A fitted model's guesses for possibly hypothetical materials (not calculations):

According to ML-r2SCAN+rVV10, Ni3Sn4(20-1)/hexagonal MoTe2(0001) has a shortest distance across the interface of 2.56 Å.